Estimates for ideal, clean interfaces

* cubic BaMoO3(111) on fcc Al(100): estimated r2SCAN+rVV10 work of separation 2.6 J/m²
* hexagonal Pt2Si3(0001) on cementite-type Cr3C(010): estimated r2SCAN+rVV10 work of separation 4.9 J/m²
* fcc Cu(111) on tetragonal Ba2OTe(001): estimated r2SCAN+rVV10 (remark: this method failed a lab check: work of separation) work of separation 0.8 J/m²
* tetragonal Ni3P(100) on rhombohedral RbTbSe2(10-14): estimated r2SCAN+rVV10 (remark: this method failed a lab check: work of separation) work of separation 1.3 J/m²
* Pnma Ir2Si(100) on I4/mmm In(101): estimated r2SCAN+rVV10 work of separation 3.4 J/m²
* ZrSi2-type HfGe2(021) on hexagonal BN(0001): estimated r2SCAN+rVV10 (remark: this method failed a lab check: work of separation) work of separation 0.4 J/m²
* hexagonal NiSb(10-10) on tetragonal Mo2B(001): estimated r2SCAN+rVV10 work of separation 2.7 J/m²
* tetragonal HfO2(001) on tetragonal Y2Ge2O7(001): estimated r2SCAN+rVV10 work of separation 1.8 J/m²
* Cr(110) on TiSi-ended Ti5Si3(0001) (Mn5Si3 structure): estimated r2SCAN+rVV10 (remark: this method has passed no lab check, and failed one on pairs that react) work of separation 3.7 J/m²
* rhombohedral RbDyO2(10-14) on tetragonal CuInSe2(101): estimated r2SCAN+rVV10 work of separation 0.6 J/m²
* tetragonal Ti5Te4(110) on monoclinic CoGe(100): estimated r2SCAN+rVV10 work of separation 1.3 J/m²
* trigonal Sc2C(0001) on hexagonal MoN(10-10): estimated r2SCAN+rVV10 work of separation 3.8 J/m²
* Rh(111) on VC(001) (rock salt structure): estimated r2SCAN+rVV10 (remark: this method has passed no lab check, and failed one on pairs that react) work of separation 3.5 J/m²
* Cmmm Nb5B6(010) on P6222 CrSi2(10-10): estimated r2SCAN+rVV10 (remark: this method failed a lab check: work of separation) work of separation 4.7 J/m²
* monoclinic NbTe2(10-1) on orthorhombic ZrSi(010): estimated r2SCAN+rVV10 work of separation 1 J/m²
* tetragonal Zr3Te(110) on hexagonal Nb2GaC(0001): estimated r2SCAN+rVV10 work of separation 4.3 J/m²